Estimated by a model fitted to DFT

crystal	system	functional	stabilization energy of the pair in Re_Al(+3) + Be_i(+2) → Re_Al–Be_i(+5) [eV]
α-Al2O3	Re atom occupying an Al site paired with a Be_i interstitial	ML-predicted HSE06	-2.08